Approximate values from a learned model for known or invented materials (not calculations).

- monolayer WS2 in contact with Ti3C2Cl2: ML-r2SCAN+rVV10 work per unit area to rigidly separate the interface 0.29 J/m^2
- monolayer GaSe on Fe(100): ML-r2SCAN+rVV10 work per unit area to rigidly separate the interface 1.81 J/m^2
- monolayer PbI2 in contact with Pt(100): ML-r2SCAN+rVV10 work per unit area to rigidly separate the interface 1.54 J/m^2
- monolayer SnSe on Ir(100): ML-r2SCAN+rVV10 work per unit area to rigidly separate the interface 2.93 J/m^2
- monolayer WSSe (S side down) on Fe(110): ML-r2SCAN+rVV10 work per unit area to rigidly separate the interface 1.40 J/m^2
- monolayer GeSe in contact with Re(10-10): ML-r2SCAN+rVV10 work per unit area to rigidly separate the interface 3.87 J/m^2
- monolayer ZrS2 on Hf(0001): ML-r2SCAN+rVV10 work per unit area to rigidly separate the interface 3.24 J/m^2
- monolayer BiOCl in contact with TiN(100): ML-r2SCAN+rVV10 work per unit area to rigidly separate the interface 0.55 J/m^2
- monolayer GaSe in contact with Fe(110): ML-r2SCAN+rVV10 work per unit area to rigidly separate the interface 1.07 J/m^2
- monolayer SnSe in contact with Mo(110): ML-r2SCAN+rVV10 work per unit area to rigidly separate the interface 3.83 J/m^2
- monolayer GeS in contact with Zr(0001): ML-r2SCAN+rVV10 work per unit area to rigidly separate the interface 5.23 J/m^2
- monolayer GaSe on NiSi2(110): ML-r2SCAN+rVV10 work per unit area to rigidly separate the interface 0.33 J/m^2
- monolayer MoSi2N4 in contact with IrO2(110): ML-r2SCAN+rVV10 work per unit area to rigidly separate the interface 0.51 J/m^2
- monolayer SnS in contact with Bi(0001): ML-r2SCAN+rVV10 work per unit area to rigidly separate the interface 0.38 J/m^2
- monolayer GeS on Ir(100): ML-r2SCAN+rVV10 work per unit area to rigidly separate the interface 3.47 J/m^2
- monolayer PdSe2 in contact with graphite: ML-r2SCAN+rVV10 work per unit area to rigidly separate the interface 0.33 J/m^2